Estimates for ideal, clean interfaces

{"formula": "Cmcm BaZnOS(001) on P4/nmm PbClF(001)", "xc": "ML-estimated r²SCAN+rVV10", "work of separation [J/m²]": 0.49}
{"formula": "Fm-3m HoTe(100) on Pm-3m Ti3AlC(100)", "xc": "ML-estimated r²SCAN+rVV10", "work of separation [J/m²]": 2.24}